Machine-learning estimates, not calculations

1. ceria (CeO₂) (Fm3̄m, No. 225), hydrogen-sodium pair (Hᵢ–Naᵢ): ML-estimated HSE06 (remark: shallow levels aren't counted) E(+2/+1) - E_VBM 3.28 eV
2. 4H-SiC (P6₃mc, No. 186), arsenic-iron pair (As_Si–Fe_C): ML-predicted HSE06 pairing energy (As_Si⁺¹ + Fe_C⁻² -> (As_Si–Fe_C)⁻¹, positive if bound) 1.76 eV
3. α-Al2O3 (R-3c), Ca on Al's site next to Ni on Al's site: surrogate HSE06 pairing energy (Ca_Al⁻¹ + Ni_Al⁻¹ -> (Ca_Al–Ni_Al)⁻², positive if bound) -0.28 eV
4. Hf1 O2 (Pca2₁, No. 29), potassium-lanthanum pair (K_Hf–La_Hf): ML-HSE06 pairing energy (K_Hf⁰ + La_Hf⁻¹ -> (K_Hf–La_Hf)⁻¹, positive if bound) 0.22 eV
5. β-Si₃N₄, nitrogen–silicon divacancy (V_N–V_Si): ML-estimated HSE06 (remark: shallow levels aren't counted) E(+2/+1) - E_VBM 0.53 eV
6. cubic Y2O3 (Ia-3), Na on Y's site next to Zn on Y's site: surrogate HSE06 pairing energy (neutral pair from neutral constituents, positive if bound) 1.21 eV
7. Ca1 F2 (Fm3̄m, No. 225), Auᵢ migration, fluorite-type, +1 charge state: estimated HSE06 migration barrier 1.23 eV
8. low quartz (SiO₂), phosphorus-selenium pair (P_Si–Se_O): ML-estimated HSE06 pairing energy (p-type limit, EF = Ev, positive if bound) -1.37 eV
9. La2 O3 (P3̄m1, No. 164), Agᵢ migration, hexagonal, +2 charge state: ML-HSE06 migration barrier 0.91 eV
10. zinc-blende GaAs (F-43m), Br on As's site next to interstitial As: ML-predicted HSE06 pairing energy (Br_As⁰ + Asᵢ⁻¹ -> (Br_As–Asᵢ)⁻¹, positive if bound) 1.08 eV
11. 2H-MoS₂, iron-iron pair (Feᵢ–Feᵢ): ML-estimated HSE06 pairing energy (neutral pair from neutral constituents, positive if bound) 0.31 eV
12. Al1 As1, silicon-fluorine pair (Si_As–Fᵢ): surrogate HSE06 pairing energy (EF = Ev + Eg/2, positive if bound) 0.06 eV
13. ZrO2 (P42/nmc), Ag migration by the interstitial mechanism, tetragonal, charge +2: ML-estimated HSE06 migration barrier 1.85 eV
14. monoclinic Ga₂O₃, carbon-carbon pair (C_Ga–C_Ga): ML-estimated HSE06 (remark: shallow levels aren't counted) E(+3/+2) - E_VBM 0.55 eV
15. wurtzite GaN (P63mc), C on Ga's site next to Ca on Ga's site: ML-predicted HSE06 (remark: shallow levels aren't counted) donor ionization energy (+1/0) 2.37 eV
16. HfSiO4 (I41/amd), Ag on Hf's site next to interstitial Cu: ML-predicted HSE06 pairing energy (Ag_Hf⁻² + Cuᵢ⁺² -> (Ag_Hf–Cuᵢ)⁰, positive if bound) 2.99 eV